Estimated by a model fitted to DFT

CuMnAs(001)/Li(100) interface by ML-predicted r2SCAN+rVV10 -> work of separation 2.06 J/m²
RhSi(100)/Hf2Si(001) interface by ML-predicted r2SCAN+rVV10 -> work of separation 4.36 J/m²